Cs2BaTa2O7 (I4/mmm, No. 139) by ML-r²SCAN shifted to the HSE06 gap + SOC => predicted absorption onset energy minus bandgap 0.918 eV
Ti20Ga3Ag6 (Fm-3m, No. 225) by ML-r2SCAN meta-GGA => reflectivity for light of wavelength 450 nm 52.5 %
CsSr2AcTe4 (P2/m) by ML-r²SCAN+rVV10 shifted to the HSE06 gap => long-wavelength refractive index 2.33
Li4Ge3SiS10 (Amm2, No. 38) by ML-r²SCAN shifted to the HSE06 gap => predicted absorption onset energy minus bandgap 0.362 eV
Ti10Fe5Tc3 (I4mm, No. 107) by ML-r2SCAN meta-GGA => bulk modulus −V(∂P/∂V) 167 GPa
Zr3MnGa3Si2 (P4mm, No. 99) by ML-r2SCAN meta-GGA => ρλ product along the best axis 25.0 ×10⁻¹⁶ Ω m²
P63/mmc Ta4AlC3(0001) on Pm-3m NbO(100), fit 2 by ML-r²SCAN+rVV10 => work function difference (Ta4AlC3 minus NbO) 1.60 eV
Ba2P4SeS3N4 (C2/c, No. 15) by ML-r2SCAN meta-GGA => optical reflectivity at photon energies below Eg 0.138
Hf2PtN (Cmcm, No. 63) by ML-r2SCAN meta-GGA => optical dielectric constant (real part, 633 nm) 2.6
CaZr2TiPt4 (Imma, No. 74) by ML-r2SCAN meta-GGA => E_coh (SOC) 5.81 eV/atom
Cs2RbAgF6 (Fm-3m, No. 225) by ML-r2SCAN meta-GGA => vibrational Helmholtz energy A_vib at 1000 K -447 meV per atom
IrAsTi4 (P2/m, No. 10) by ML-r²SCAN+rVV10 => ωp,max 3.38 eV